{"compound": "Sr4LaIr", "space_group": "I4/m, tetragonal", "method": "ML-r2SCAN", "volume-normalized absorption cross section of a small nanosphere in water (400–700 nm) [μm²/μm³]": 38.3}
{"compound": "ScRu3", "space_group": "Pm-3m, cubic", "method": "ML-r2SCAN", "volume-normalized absorption cross section of a small nanosphere in water (400–700 nm) [μm²/μm³]": 12.2}
{"compound": "La4Mg3In4PtAu2", "space_group": "P-62m, hexagonal", "method": "ML-r2SCAN", "volume-normalized absorption cross section of a small nanosphere in water (400–700 nm) [μm²/μm³]": 19.3}
{"compound": "VPdSb", "space_group": "P-6m2, hexagonal", "method": "ML-r2SCAN", "volume-normalized absorption cross section of a small nanosphere in water (400–700 nm) [μm²/μm³]": 12.5}
{"compound": "Sc9AlSb2Te6", "space_group": "Imm2", "method": "ML-r2SCAN", "volume-normalized absorption cross section of a small nanosphere in water (400–700 nm) [μm²/μm³]": 15.0}
{"compound": "BaPdPt", "space_group": "P-6m2, hexagonal", "method": "ML-r2SCAN", "volume-normalized absorption cross section of a small nanosphere in water (400–700 nm) [μm²/μm³]": 13.1}
{"compound": "Mg32Te12As3PIr16", "space_group": "R3m", "method": "ML-r2SCAN", "volume-normalized absorption cross section of a small nanosphere in water (400–700 nm) [μm²/μm³]": 13.1}
{"compound": "Sr3In2", "space_group": "C2/c, monoclinic", "method": "ML-r2SCAN", "volume-normalized absorption cross section of a small nanosphere in water (400–700 nm) [μm²/μm³]": 34.7}